Estimated by a model fitted to DFT

1. orthorhombic ScSi(010)/fcc Pd(110) stack: ML-estimated r2SCAN+rVV10 work of separation 4.85 J m-2
2. cubic LaRu2(111)/cubic Mg2Sn(111) stack: ML-estimated r2SCAN+rVV10 (remark: this method failed a lab check: work of separation) work of separation 2.06 J m-2
3. B1 KI(100)/cubic SrSe(100) stack: ML-estimated r2SCAN+rVV10 work of separation 0.23 J m-2
4. Pm-3m MgAu(111) on P63/mmc Tc(10-10): ML-estimated r2SCAN+rVV10 work of separation 2.88 J m-2